P21/m ZrSe3(001) on I4mm BaSrTi2O6(100) [perovskite (110)] by ML-r²SCAN+rVV10 with HSE06 band edges → valence-band edge of the film above that of the substrate 1.2 eV
cubic BaO(100) deposited on hexagonal MoTe2(0001) by ML-r²SCAN+rVV10 with HSE06 band edges → valence-band edge of the film above that of the substrate 0.1 eV
monoclinic ScTaO4(110) deposited on β-Lu2Si2O7(110) by ML-r²SCAN+rVV10 with HSE06 band edges → valence-band edge of the film above that of the substrate 0.1 eV
orthorhombic LaGaO3(110) deposited on hexagonal CuAlO2(10-10) by ML-r²SCAN+rVV10 with HSE06 band edges → valence-band edge of the film above that of the substrate -2.2 eV
Fm-3m KF(100) on Pnna SnWO4(010) by ML-r²SCAN+rVV10 with HSE06 band edges → valence-band edge of the film above that of the substrate -3.4 eV
Pnna GeAsSe(001) on R-3m RbLaO2(10-14) by ML-r²SCAN+rVV10 with HSE06 band edges → valence-band edge of the film above that of the substrate -0.7 eV
orthorhombic SnS(100) deposited on tetragonal CuInS2(101) by ML-r²SCAN+rVV10 with HSE06 band edges → valence-band edge of the film above that of the substrate 0.4 eV
tetragonal SnO2(110) deposited on cubic BP(110) by ML-r²SCAN+rVV10 with HSE06 band edges → valence-band edge of the film above that of the substrate -2.5 eV
cubic CsPbF3(110) deposited on cubic SrTiO3(110) by ML-r²SCAN+rVV10 with HSE06 band edges → valence-band edge of the film above that of the substrate 1.1 eV
P4mm BaTiO3(100) on Pm-3m CsHgF3(100) by ML-r²SCAN+rVV10 with HSE06 band edges → valence-band edge of the film above that of the substrate 0.5 eV
ε-GaSe(0001) deposited on SiC(110) (F-43m) by ML-r²SCAN+rVV10 with HSE06 band edges → valence-band edge of the film above that of the substrate 0.9 eV
InSe(0001) (P63/mmc) deposited on cubic MgTe2(110) by ML-r²SCAN+rVV10 with HSE06 band edges → valence-band edge of the film above that of the substrate -0.3 eV
rhombohedral La4Ti3O12(01-12) deposited on trigonal CaZn2P2(0001) by ML-r²SCAN+rVV10 with HSE06 band edges → valence-band edge of the film above that of the substrate -3.0 eV
I41/a CaWO4(001) on P42/nmc HfO2(001) by ML-r²SCAN+rVV10 with HSE06 band edges → valence-band edge of the film above that of the substrate -0.2 eV
tetragonal ZnGeP2(100) deposited on cubic GaAs(100), fit 2 by ML-r²SCAN+rVV10 with HSE06 band edges → valence-band edge of the film above that of the substrate -0.3 eV
rhombohedral SrZrN2(10-14) deposited on orthorhombic LaOS(201) by ML-r²SCAN+rVV10 with HSE06 band edges → valence-band edge of the film above that of the substrate 0.4 eV